# Properties predicted by machine learning for materials that may not exist

melt-quenched amorphous ITZO (In:Zn:Sn = 59:33:8) by ML-DFT (r2SCAN) (remark: a learned potential made the glass) => static dielectric constant ε0 15.3
amorphous Si68Ti32 oxynitride with 37% N by ML-DFT (r2SCAN) (remark: a learned potential made the glass) => static dielectric constant ε0 10.1
melt-quenched amorphous silicon yttrium tungsten oxide (Si0.41Y0.4W0.19O1.99) by ML-DFT (r2SCAN) (remark: a learned potential made the glass) => static dielectric constant ε0 10.3
amorphous Si72Nb15Ba7Ge6 oxide by ML-DFT (r2SCAN) (remark: a learned potential made the glass) => static dielectric constant ε0 5.98
melt-quenched amorphous As-Te-P (14 at.% Te and 6 at.% P, balance As) by ML-DFT (r2SCAN) (remark: a learned potential made the glass) => static dielectric constant ε0 20.1
melt-quenched amorphous titanium scandium yttrium oxide (Ti0.61Sc0.3Y0.09O1.805) by ML-DFT (r2SCAN) (remark: a learned potential made the glass) => static dielectric constant ε0 26.6
melt-quenched amorphous Si30.3Al6.2O50.8N12.7 by ML-DFT (r2SCAN) (remark: a learned potential made the glass) => static dielectric constant ε0 5.20
amorphous Sr41Ge14Se45 by ML-DFT (r2SCAN) (remark: a learned potential made the glass) => static dielectric constant ε0 15.1
melt-quenched amorphous Te-Si-Ge (33 at.% Si and 14 at.% Ge, balance Te) by ML-DFT (r2SCAN) (remark: a learned potential made the glass) => static dielectric constant ε0 13.7
melt-quenched amorphous aluminum magnesium tungsten oxide (Al0.74Mg0.23W0.03O1.43) by ML-DFT (r2SCAN) (remark: a learned potential made the glass) => static dielectric constant ε0 8.9
amorphous Sn60Zn28Ge12 oxide by ML-DFT (r2SCAN) (remark: a learned potential made the glass) => static dielectric constant ε0 14.0
melt-quenched amorphous bismuth lead oxide (Bi0.67Pb0.33O1.335) by ML-DFT (r2SCAN) (remark: a learned potential made the glass) => static dielectric constant ε0 22.1
melt-quenched amorphous Hf-Ta-Ti-O (cation ratio Hf:Ta:Ti = 76:13:11) by ML-DFT (r2SCAN) (remark: a learned potential made the glass) => static dielectric constant ε0 20.0
melt-quenched amorphous Zr-As-Se (32 at.% As and 31 at.% Se, balance Zr) by ML-DFT (r2SCAN) (remark: a learned potential made the glass) => static dielectric constant ε0 21.4
melt-quenched amorphous Si21.1Zr11.1B3.6O53.3N10.9 by ML-DFT (r2SCAN) (remark: a learned potential made the glass) => static dielectric constant ε0 8.6
melt-quenched amorphous Si28Ca8.8Mg3.2O44.5N15.6 by ML-DFT (r2SCAN) (remark: a learned potential made the glass) => static dielectric constant ε0 7.9